# A fitted model's guesses (not first-principles results)

Ag1 As2 Bi1 Se6 (R-3), at T = 300 K
functional: ML-r2SCAN+rVV10
τ_median of heat-conducting phonons: 5.7 ps

Bi1 Nd1 O1 S2 (P4/nmm), at T = 300 K
functional: ML-r2SCAN+rVV10
τ_median of heat-conducting phonons: 5.3 ps

Ir1 La2 O2 Pd1 S6 Sr2 (R-3), at T = 300 K
functional: ML-DFT-r2SCAN
τ_median of heat-conducting phonons: 7.8 ps

Ba4 K2 O24 Sb2 Sn7 (C2/m), at T = 300 K
functional: ML-DFT-r2SCAN
τ_median of heat-conducting phonons: 12.5 ps

F12 O1 Os3 Rb2 (Pccn), at T = 300 K
functional: ML-DFT-r2SCAN
τ_median of heat-conducting phonons: 3.13 ps

Ba2 In1 Lu1 Te5 (Cmc2_1), at T = 300 K
functional: ML-r2SCAN+rVV10
τ_median of heat-conducting phonons: 13.8 ps

Hf1 Mg1 O6 V2 (Amm2), at T = 300 K
functional: ML-r2SCAN+U
τ_median of heat-conducting phonons: 17.9 ps

K1 La2 O11 Sb3 (Pn-3), at T = 300 K
functional: ML-DFT-r2SCAN
τ_median of heat-conducting phonons: 14.3 ps

Ac1 La1 Na2 Se4 (P2/m), at T = 300 K
functional: ML-r2SCAN+rVV10
τ_median of heat-conducting phonons: 8.4 ps

Na1 S2 Sm1 (P2_1/c), at T = 300 K
functional: ML-DFT-r2SCAN
τ_median of heat-conducting phonons: 10.6 ps

Ag1 Ca1 In1 Te3 (Cm), at T = 300 K
functional: ML-r2SCAN+rVV10
τ_median of heat-conducting phonons: 9.5 ps

Ba4 Fe1 O8 Ta1 (Cmmm), at T = 300 K
functional: ML-r2SCAN+U
τ_median of heat-conducting phonons: 13.7 ps